- Sr10O(NbO4)6 in C2/m: ML-DFT-r2SCAN effective mass of holes 5.8 m₀
- monoclinic P8H10N2 in P21/c: ML-r²SCAN+rVV10 effective mass of holes 2.03 m₀
- tetragonal As2TeS4 in I4/m: ML-r²SCAN+rVV10 effective mass of holes 1.10 m₀
- monoclinic Tl2FeTe2Ga in C2/m: ML-r²SCAN+rVV10 effective mass of holes 1.14 m₀
- monoclinic BaSrNbN3 in P21/c: ML-DFT-r2SCAN effective mass of holes 2.97 m₀
- monoclinic C3H7ClN6 in C2/m: ML-r²SCAN+rVV10 effective mass of holes 6.8 m₀
- monoclinic Ra3H8O6P2Zn in P21/c: ML-r²SCAN+rVV10 effective mass of holes 5.7 m₀
- Na7TlCl8 in P4/mmm: ML-r²SCAN+rVV10 effective mass of holes 0.71 m₀
- orthorhombic Cs2RhInH6 in Ima2: ML-DFT-r2SCAN effective mass of holes 1.18 m₀
- trigonal Cd4CoO5 in P-3: ML-r²SCAN+U effective mass of holes 2.85 m₀
- monoclinic Ba2Ag2SeS2 in C2/m: ML-r²SCAN+rVV10 effective mass of holes 0.89 m₀
- orthorhombic K2Li2CeTe4 in C222: ML-r²SCAN+rVV10 effective mass of holes 1.32 m₀
- cubic Rb2AgFeBr6 in Fm-3m: ML-r²SCAN+U+rVV10 effective mass of holes 0.52 m₀
- tetragonal Rb5Br4Cl in I4/mmm: ML-r²SCAN+rVV10 effective mass of holes 3.3 m₀
- orthorhombic CsSbH4 in Cmcm: ML-DFT-r2SCAN effective mass of holes 0.69 m₀
- monoclinic TeO3 in Pm: ML-DFT-r2SCAN effective mass of holes 3.9 m₀
- triclinic Cs5Rb3LiPaSe10 in P-1: ML-r²SCAN+rVV10 effective mass of holes 5.3 m₀
- triclinic La3MgTi4O12 in P1: ML-r²SCAN+U effective mass of holes 6.2 m₀
- monoclinic NaKSb2O4 in C2: ML-DFT-r2SCAN effective mass of holes 1.71 m₀
- SrScCoO4 in Cmcm: ML-r²SCAN+U effective mass of holes 3.03 m₀
- triclinic Ga2In2B2P4O16(OH)2 in P-1: ML-DFT-r2SCAN effective mass of holes 5.7 m₀
- monoclinic Na2CdBiH in P21/m: ML-r²SCAN+rVV10 effective mass of holes 0.36 m₀
- cubic AgCrF6 in Fm-3m: ML-r²SCAN+U effective mass of holes 1.75 m₀
- KSbTe2 in R-3m: ML-DFT-r2SCAN effective mass of holes 1.10 m₀